Predictions of a model fitted to DFT:

compound & symmetry & theory & phonon free energy at 100 K [meV atom⁻¹] \\
\hline
Sc2TeO6 & P2 & ML-r2SCAN & 73 \\
monoclinic Ba₂Al₂SiO₇ & P2₁, #4 & ML-r2SCAN & 76 \\
monoclinic SrBiO₂Cl & P2₁/m, #11 & ML-r2SCAN & 38 \\
Li5Pa3Ta2O15 & P-1 & ML-r2SCAN & 62 \\
SrSi7As10 & P1 & ML-r2SCAN & 37 \\
RbPdAlF6 & Pnma & ML-r2SCAN & 49 \\
rhombohedral K₂CaVF₆ & R3̄m, #166 & ML-r2SCAN+U & 37 \\
rhombohedral ordered Na₂K₀.₅Li₀.₅GaF₆ & R3̄m, #166 & ML-r2SCAN & 46 \\